Estimates for ideal, clean interfaces

When Pm-3m YPt3(110) on Fd-3m ZnFe2O4(110) is calculated with ML-estimated r2SCAN+rVV10 (remark: this method failed a lab check: work of separation), the work of separation is 2.26 J/m².
When a film of TiSi2(111) [Fddd] on TaNi2(110) is calculated with ML-estimated r2SCAN+rVV10, the work of separation is 3.84 J/m².
We ran ML-estimated r2SCAN+rVV10 on a film of RhSi(110) on Ca(100) and found that its work of separation is 2.37 J/m².
We ran ML-estimated r2SCAN+rVV10 on the Pb(001)/lithium niobate-structured LiTaO3(10−10) interface (remark: this method failed a lab check: a work of adhesion's change between two substrates) and found that its work of separation is 0.38 J/m².
When a film of RbErS2(0001) on Sr2NI(11-20) is calculated with ML-estimated r2SCAN+rVV10, the work of separation is 0.32 J/m².
We ran ML-estimated r2SCAN+rVV10 on F-43m AlSb(100) on Fm-3m AgCl(100) and found that its work of separation is 1.06 J/m².
When a film of NiSb(10-10) on Ca2Sn(001) is calculated with ML-estimated r2SCAN+rVV10 (remark: this method failed a lab check: work of separation), the work of separation is 1.45 J/m².
We ran ML-estimated r2SCAN+rVV10 on a film of ScAuSn(110) on CuInTe2(110) and found that its work of separation is 1.65 J/m².
We ran ML-estimated r2SCAN+rVV10 on I4/mcm CoSn2(110) on R-3c Ga2O3(10-11) (remark: this method failed a lab check: work of separation) and found that its work of separation is 1.66 J/m².
We ran ML-estimated r2SCAN+rVV10 on a film of SrS2(100) on YCuS2(100) and found that its work of separation is 1.23 J/m².
When P63/mmc Ti3SiC2(0001) on Im-3m K(100) is calculated with ML-estimated r2SCAN+rVV10, the work of separation is 1.35 J/m².
When a film of AuSn(10-11) on Mo(111) is calculated with ML-estimated r2SCAN+rVV10, the work of separation is 3.15 J/m².
We ran ML-estimated r2SCAN+rVV10 on the Pb(111)/HfO2(001) (baddeleyite type) interface (remark: this method failed a lab check: a work of adhesion's change between two substrates) and found that its work of separation is 0.53 J/m².
When a film of Po(100) on CuInS2(110) is calculated with ML-estimated r2SCAN+rVV10 (remark: this method failed a lab check: work of separation), the work of separation is 0.56 J/m².
We ran ML-estimated r2SCAN+rVV10 on P213 FeSi(110) on P-4m2 CdZnTe2(112) [zincblende (110)] and found that its work of separation is 1.37 J/m².
We ran ML-estimated r2SCAN+rVV10 on a film of V3Ge(110) on Co2Si(100) and found that its work of separation is 5.91 J/m².
When a film of ZnAl2O4(100) on HgF2(100) is calculated with ML-estimated r2SCAN+rVV10, the work of separation is 3.44 J/m².
We ran ML-estimated r2SCAN+rVV10 on a film of SrTl(111) on YPt3(110) and found that its work of separation is 3.03 J/m².
We ran ML-estimated r2SCAN+rVV10 on I4/mmm VNi3(001) on P63/mmc TiSe(10-10) and found that its work of separation is 3.05 J/m².
When a film of Nb4AlC3(0001) on Sr2ZnN2(110) is calculated with ML-estimated r2SCAN+rVV10 (remark: this method failed a lab check: work of separation), the work of separation is 2.99 J/m².
We ran ML-estimated r2SCAN+rVV10 on a film of Au(111) on Ge4As2Te7(0001) (remark: this method failed a lab check: work of separation) and found that its work of separation is 0.79 J/m².
When a film of TaSe3(001) on CuAl(11-2) is calculated with ML-estimated r2SCAN+rVV10, the work of separation is 1.21 J/m².
We ran ML-estimated r2SCAN+rVV10 on a film of Dy(10-10) on BiOBr(001) (remark: this method failed a lab check: work of separation) and found that its work of separation is 1.21 J/m².
When Cmce CoGe2(110) on I-42d CuInSe2(110) is calculated with ML-estimated r2SCAN+rVV10 (remark: this method failed a lab check: work of separation), the work of separation is 1.35 J/m².